Task: estimate the ML-r2SCAN+rVV10 with HSE06 band edges result for Pu-site Ge in monoclinic Na<sub>2</sub>Cr<sub>2</sub>PuS<sub>6</sub> (C2/m, No. 12) (in the growth that favours it most) (remark: further charges may be stable).
Answer: formation energy with Fermi level in mid gap 0.69 eV

Q: What does ML-r2SCAN with HSE06 band edges give for a Cr vacancy in triclinic Cr<sub>2</sub>S<sub>3</sub> (P-1, No. 2) (in the growth that favours it most) (remark: further charges may be stable)?
A: The formation energy with Fermi level in mid gap is 1.79 eV.

Task: estimate the ML-r2SCAN+rVV10 with HSE06 band edges result for I on S's site in YBi3S6 (P21/m) (in the growth that favours it most) (remark: further charges may be stable).
Answer: formation energy with Fermi level in mid gap 0.96 eV

Task: estimate the ML-r2SCAN with HSE06 band edges result for a P interstitial in cubic InP (F-43m, No. 216) (in the growth that favours it most) (remark: further charges may be stable).
Answer: formation energy with Fermi level in mid gap 2.87 eV

Task: estimate the ML-r2SCAN+rVV10 with HSE06 band edges result for Te-site F in tetragonal AgCuCdSiTe<sub>4</sub> (I-4, No. 82) (in the growth that favours it most) (remark: further charges may be stable).
Answer: formation energy with Fermi level in mid gap 1.91 eV

Task: estimate the ML-r2SCAN with HSE06 band edges result for Y-site La in monoclinic SrYF<sub>5</sub> (C2/c, No. 15) (in the growth that favours it most) (remark: further charges may be stable).
Answer: formation energy with Fermi level in mid gap 0.14 eV

Q: What does ML-r2SCAN+rVV10 with HSE06 band edges give for Al-site Mn in rhombohedral InAlSb<sub>2</sub> (R3m, No. 160) (in the growth that favours it most) (remark: further charges may be stable)?
A: The formation energy with Fermi level in mid gap is 0.27 eV.

Q: What does ML-r2SCAN+rVV10 with HSE06 band edges give for Se-site Sb in monoclinic Mg<sub>3</sub>Se<sub>2</sub>S (Cc, No. 9) (in the growth that favours it most) (remark: further charges may be stable)?
A: The formation energy with Fermi level in mid gap is 1.61 eV.

Q: What does an ML model of the study of a defect (r2SCAN+rVV10, against HSE06's band edges) give for Sc-site Al in monoclinic Sc<sub>2</sub>GeTe<sub>4</sub> (C2/m, No. 12) (remark: further charges may be stable)?
A: The defect's formation energy in mid-gap, under the growth that favours it is 0.32 eV.

Q: What does ML-r2SCAN+rVV10 with HSE06 band edges give for Ga-site Si in cubic Ga<sub>3</sub>AlSb<sub>4</sub> (P-43m, No. 215) (in the growth that favours it most) (remark: further charges may be stable)?
A: The formation energy with Fermi level in mid gap is 0.78 eV.

Q: What does ML-r2SCAN+rVV10 with HSE06 band edges give for a Sb vacancy in hexagonal Na<sub>3</sub>Sb (P6<sub>3</sub>/mmc, No. 194) (in the growth that favours it most) (remark: further charges may be stable)?
A: The formation energy with Fermi level in mid gap is 0.45 eV.

Q: What does ML-r2SCAN+rVV10 with HSE06 band edges give for Sc-site Pd in cubic NaScTe<sub>2</sub> (Fd-3m, No. 227) (in the growth that favours it most) (remark: further charges may be stable)?
A: The formation energy with Fermi level in mid gap is 1.10 eV.

Task: estimate the ML-r2SCAN with HSE06 band edges result for Sr-site Li in trigonal BaSr<sub>2</sub>MgSi<sub>2</sub>O<sub>8</sub> (P-3m1, No. 164) (in the growth that favours it most) (remark: further charges may be stable).
Answer: formation energy with Fermi level in mid gap -0.27 eV

Task: estimate the ML-r2SCAN with HSE06 band edges result for a Lu vacancy in orthorhombic Lu(OH)<sub>2</sub>Cl (Pnma, No. 62) (in the growth that favours it most) (remark: further charges may be stable).
Answer: formation energy with Fermi level in mid gap 1.88 eV

Q: What does ML-r2SCAN with HSE06 band edges give for Nb-site Mo in triclinic BiNbO<sub>4</sub> (in the growth that favours it most) (remark: further charges may be stable)?
A: The formation energy with Fermi level in mid gap is -0.84 eV.

Task: estimate the ML model of the study of a defect (r2SCAN, against HSE06's band edges) result for Hf-site Nb in orthorhombic Ca<sub>2</sub>HfO<sub>4</sub> (Pbam, No. 55) (remark: further charges may be stable).
Answer: defect's formation energy in mid-gap, under the growth that favours it 0.07 eV